# A fitted model's guesses for materials that may not exist (not first-principles results)

ML-r²SCAN+D3 predicts that amorphous As52Se48 (remark: a learned potential made the glass) has an estimated bandgap energy with band tails omitted of 1.60 eV.

ML-r2SCAN gives amorphous Si57Mg31V12 oxide (remark: a learned potential made the glass) an estimated electronic band gap taking tail states into account of 3.04 eV.

ML-HSE06 predicts that amorphous Al52Sb48 oxynitride with 29% N (remark: a learned potential made the glass) has an estimated electronic band gap taking tail states into account of 2.98 eV.

ML-r²SCAN+D3 gives melt-quenched amorphous As33Te67 (remark: a learned potential made the glass) an estimated bandgap energy with band tails omitted of 0.94 eV.

ML-r²SCAN+D3 gives melt-quenched amorphous Ga55Se35Te10 (remark: a learned potential made the glass) an estimated bandgap energy with band tails omitted of 1.75 eV.

ML-r2SCAN predicts that amorphous Al56La27Ta14Si3 oxide (remark: a learned potential made the glass) has an estimated electronic band gap taking tail states into account of 4.17 eV.

ML-r2SCAN gives melt-quenched amorphous Mg0.7Si0.3O1.3 (remark: a learned potential made the glass) an estimated electronic band gap taking tail states into account of 3.97 eV.

ML-HSE06 gives melt-quenched amorphous As70S5Si25 (remark: a learned potential made the glass) an estimated bandgap energy with band tails omitted of 1.93 eV.

ML-r2SCAN gives amorphous Si81Y19 oxynitride with 17% N (remark: a learned potential made the glass) an estimated electronic band gap taking tail states into account of 3.86 eV.

ML-r²SCAN+D3 predicts that melt-quenched amorphous Ga8S37Se55 (remark: a learned potential made the glass) has an estimated bandgap energy with band tails omitted of 1.55 eV.

ML-HSE06 gives melt-quenched amorphous Ge47S26Se11Si16 (remark: a learned potential made the glass) an estimated bandgap energy with band tails omitted of 1.79 eV.

ML-r²SCAN+D3 predicts that melt-quenched amorphous Ga18Ge31Te51 (remark: a learned potential made the glass) has an estimated bandgap energy with band tails omitted of 1.12 eV.

ML-r²SCAN+D3 predicts that melt-quenched amorphous As12Ge38S50 (remark: a learned potential made the glass) has an estimated bandgap energy with band tails omitted of 1.76 eV.

ML-r2SCAN predicts that melt-quenched amorphous Al0.41Ta0.35Si0.24O1.97 (remark: a learned potential made the glass) has an estimated electronic band gap taking tail states into account of 3.77 eV.

ML-HSE06 gives melt-quenched amorphous Ge11Sb20Se59Si10 (remark: a learned potential made the glass) an estimated bandgap energy with band tails omitted of 2.17 eV.

ML-r²SCAN+D3 gives melt-quenched amorphous Ge42Sb8Te50 (remark: a learned potential made the glass) an estimated bandgap energy with band tails omitted of 0.95 eV.

ML-r²SCAN+D3 predicts that melt-quenched amorphous Ge30S38Si32 (remark: a learned potential made the glass) has an estimated bandgap energy with band tails omitted of 1.62 eV.

ML-HSE06 predicts that amorphous Si62Sc33Ta5 oxynitride with 37% N (remark: a learned potential made the glass) has an estimated electronic band gap taking tail states into account of 4.05 eV.

ML-r²SCAN+D3 gives melt-quenched amorphous Ga7Ge14Se19Te60 (remark: a learned potential made the glass) an estimated bandgap energy with band tails omitted of 1.02 eV.

ML-r2SCAN gives melt-quenched amorphous Sr0.54Si0.31Al0.15O1.385 (remark: a learned potential made the glass) an estimated electronic band gap taking tail states into account of 4.01 eV.

ML-r²SCAN+D3 predicts that melt-quenched amorphous As8Ge10S27Te55 (remark: a learned potential made the glass) has an estimated bandgap energy with band tails omitted of 1.17 eV.

ML-r2SCAN gives melt-quenched amorphous GeOxNy (N/(N+O) = 0.12) (remark: a learned potential made the glass) an estimated electronic band gap taking tail states into account of 2.96 eV.

ML-r2SCAN predicts that amorphous Ge77Al14La9 oxide (remark: a learned potential made the glass) has an estimated electronic band gap taking tail states into account of 3.64 eV.

ML-HSE06 gives melt-quenched amorphous Se53Si23Te24 (remark: a learned potential made the glass) an estimated bandgap energy with band tails omitted of 2.15 eV.

ML-HSE06 predicts that melt-quenched amorphous S45Sb5Si50 (remark: a learned potential made the glass) has an estimated bandgap energy with band tails omitted of 2.45 eV.

ML-r²SCAN+D3 gives melt-quenched amorphous As23S7Se38Si7Te25 (remark: a learned potential made the glass) an estimated bandgap energy with band tails omitted of 1.44 eV.

ML-r²SCAN+D3 gives amorphous S66Se34 (remark: a learned potential made the glass) an estimated bandgap energy with band tails omitted of 2.17 eV.

ML-r²SCAN+D3 predicts that melt-quenched amorphous Sb21Se38Te41 (remark: a learned potential made the glass) has an estimated bandgap energy with band tails omitted of 0.93 eV.

ML-r2SCAN predicts that melt-quenched amorphous Si0.74Al0.21Sc0.05OxNy (N/(N+O) = 0.33) (remark: a learned potential made the glass) has an estimated electronic band gap taking tail states into account of 3.24 eV.

ML-r2SCAN predicts that amorphous Si84Al12Ti4 oxide (remark: a learned potential made the glass) has an estimated electronic band gap taking tail states into account of 3.72 eV.

ML-HSE06 gives melt-quenched amorphous Ge0.97Y0.03OxNy (N/(N+O) = 0.37) (remark: a learned potential made the glass) an estimated electronic band gap taking tail states into account of 3.37 eV.

ML-r2SCAN predicts that melt-quenched amorphous Si0.77Al0.23O1.885 (remark: a learned potential made the glass) has an estimated electronic band gap taking tail states into account of 4.94 eV.